# Values estimated by a neural network for known or invented materials

According to ML-r²SCAN, tetragonal ZnRu2Ti3 (P4/mmm, #123) has a resistivity ρ at 300 K of 22.2 μΩ·cm.
At the ML-r²SCAN level, Cr3W on amorphous Al2O3 (remark: a learned potential made the glass; this method failed a lab check) shows an effective work function of 4.06 eV.
At the ML-r²SCAN level, the (101) face of monoclinic Sb2Ti4O11 (C2/c, #15) (from the bulk band edges) shows an E_vac − E_VBM of 6.68 eV.
According to ML-HSE, rhombohedral SnHgF6 (R-3, #148) has an estimated bandgap energy of 4.42 eV.
At the ML-r²SCAN+U level, orthorhombic Mg4Cu11O15 (Pmm2, #25) (temperature: 300 K) shows a κL (isotopically pure) of 10.6 W m-1 K-1.
At the ML-r²SCAN+U level, monoclinic CrMgP2O7 (P2_1/c, #14) shows an effective hole mass of 26.8 m0.
At the ML-r²SCAN with HSE06's shift level, a-SnO2-SiO2-WO3 (molar ratio 50:28:22) (remark: a learned potential made the glass; this method failed a lab check) shows an estimated Tauc gap of 3.88 eV.
At the ML-r²SCAN level, a neutral vacant germanium site in hexagonal W5Ge3 (P6_3/mcm, #193) (Ge-rich growth conditions) shows a defect formation energy of 0.38 eV.
At the ML-r²SCAN+rVV10 level, Hg5Re2O10 (P21/c) shows a bulk modulus of 35.2 GPa.
According to ML-HSE, a cadmium-on-selenium antisite defect in orthorhombic Cd2MgSe3 (Imm2, #44) (remark: further charges may be stable) has a donor level (0/+) above Ev of 1.69 eV.
According to ML-r²SCAN+rVV10, NaHgCl3 (Pnma) has an estimated bandgap energy of 3.06 eV.
According to ML-GGA-PBEsol, monoclinic TaRuSr2O6 (C2/m, #12) has a rigidity modulus of 68 GPa.
At the ML-r²SCAN level, Ti2NbB5CN5 (Cmme) shows an estimated bandgap energy of 0.00 eV.
According to ML-HSE06+D3, monoclinic W2KO4F5 (C2/m, #12) has an estimated bandgap energy of 4.62 eV.
According to ML-r²SCAN, Ba/In site exchange in tetragonal Cu6In3Al4Ba5 (I4/mcm, #140) (charge: 0) has a formation energy of a pair of neighbouring anti-site defects of 1.57 eV.
At the ML-r²SCAN level, monoclinic Nb2AlLi7O10 (Cm, #8) shows an electronic contribution to the dielectric constant of 3.68.
At the ML-r²SCAN level, triclinic SnLa8Sr2Si5O26 (P1, #1) shows an E_f of -3.43 eV atom⁻¹.
According to ML-r²SCAN, the (22-1) face of monoclinic InSnAs (P2_1/m, #11) has a surface energy of 0.41 J m⁻².
According to ML-r²SCAN, largely disordered BaIr deposited on a-ZrO2 (remark: a learned potential made the glass; this method failed a lab check) has an effective work function of 3.48 eV.
According to ML-r²SCAN, the (110) face of orthorhombic Ta2PdO7 (Cmmm, #65) has a work function of 7.02 eV.
At the ML-r²SCAN level, Zn/Ge site exchange in chalcopyrite ZnGeN2 (charge: 0) shows a formation energy of a pair of neighbouring anti-site defects of 2.36 eV.
At the ML-RPBE level, the (111) surface of RuRh3 (Pm-3m) shows an adsorption energy of atomic nitrogen at the GGA-RPBE level of -0.38 eV.
At the ML-r²SCAN level, a neutral vacant rhodium site in rhombohedral Rh4CsGe3 (R-3m, #166) (Rh-rich growth conditions) shows a defect formation energy of 1.11 eV.
According to ML-r²SCAN, the (221) face of tetragonal GaCuZr4 (P4/mcc, #124) has a surface energy of 1.84 J m⁻².
At the ML-r²SCAN with HSE06 band edges level, a lithium atom occupying a calcium lattice site in monoclinic Ga2Ca3N4 (C2/c, #15) (under the most favorable growth conditions for the defect) (remark: further charges may be stable) shows a formation energy for EF in the middle of the band gap of 0.47 eV.
At the ML-r²SCAN with HSE06's shift level, amorphous Ni56Hf36Ti8 oxide (remark: a learned potential made the glass; this method failed a lab check) shows an estimated Tauc gap of 4.26 eV.
At the ML-r²SCAN+U and HSE06 level, FeF3 (Pmmn) shows an electronic contribution to the dielectric constant of 2.51.
At the ML-r²SCAN level, tetragonal GaSr2O4 (I4/mmm, #139) shows a bulk modulus of 122 GPa.
At the ML-r²SCAN level, amorphous Fe62B22P16 (remark: a learned potential made the glass) shows a material density of 6.73 g/cm^3.
According to ML-r²SCAN with hybrid band edges, the interface between a-GaScO3 and Si3Ge (remark: a learned potential made the glass; this method failed a lab check) has a CBO (GaScO3 minus Si3Ge) of 0.97 eV.
At the ML-r²SCAN+rVV10 level, a neutral vacant iridium site in rhombohedral IrCo3Th8Te4 (R-3m, #166) (Ir-rich growth conditions) shows a defect formation energy of 3.09 eV.
According to ML-HSE, NiPdP4 (P-1) has an estimated bandgap energy of 0.18 eV.